Approximate values from a learned model.

Compound, Symmetry, Theory, Remark, κ_min [W m-1 K-1]
SrLi2Ge, Imma, ML-r2SCAN, "probably metallic, and in good metals electrons carry most of the heat", 0.66
LaGa4In2, Cmmm, ML-r2SCAN, "probably metallic, and in good metals electrons carry most of the heat", 0.45